Machine-learning estimates, not calculations

Formula	Method	Remark	Work of separation W_sep [J/m2]
film of Mn2Au(001) on TiN(100)	estimated r2SCAN+rVV10	-	2.24
P21/m ZrS3(001) on P-31m BaSb2O6(10-11)	estimated r2SCAN+rVV10	-	0.29
film of AgI(110) on ScNiBi(100)	estimated r2SCAN+rVV10	-	1.05
R-3m RbTmS2(0001) on P-3m1 CaI2(0001)	estimated r2SCAN+rVV10	-	0.15
film of MnSb(10-10) on PtS(101)	estimated r2SCAN+rVV10	this method failed a lab check: work of separation	1.33
Au(111) on HfSi(111) (FeB structure)	estimated r2SCAN+rVV10	this method has passed no lab check, and failed one on pairs that react	2.78
film of Tl(0001) on hexagonal CdS(10-10)	estimated r2SCAN+rVV10	this method failed a lab check: work of separation	0.54
film of MnAs(10-10) on Ti3AlN(100)	estimated r2SCAN+rVV10	-	2.3
film of hexagonal La(0001) on AlF3(0001)	estimated r2SCAN+rVV10	this method failed a lab check: work of separation	1.68
film of YGe(001) on Ag2BaGeS4(100)	estimated r2SCAN+rVV10	this method failed a lab check: work of separation	1.1
film of Co2B(211) on KF(100)	estimated r2SCAN+rVV10	this method failed a lab check: work of separation	0.54
Pm-3m TmAu(110) on Pm-3m BaSnO3(110)	estimated r2SCAN+rVV10	this method failed a lab check: work of separation	2.61